Estimated by a model fitted to DFT

crystal	symmetry	system	theory	remark	result
hafnium zirconate	Pc, monoclinic	pair made of a C interstitial defect and a H interstitial defect, ordered mixed crystal	ML-predicted HSE06	shallow levels aren't counted	transition level above valence band (-1/-3) 4.44 eV
low quartz (silicon(IV) oxide)	-	pair made of a Se dopant on an O site and a Se dopant on an O site	estimated HSE06	-	binding energy (positive if they attract) (Se_O(+1) + Se_O(+1) → Se_O–Se_O(+2)) 0.9 eV